Surrogate-model predictions

Calculations on a nearest-neighbor Si_Hf–Lu_Hf pair in o-HfO₂ (Pca2₁, orthorhombic) with ML-predicted HSE (remark: shallow levels aren't counted) yield a (+/2+) charge transition level above the VBM of 0.42 eV.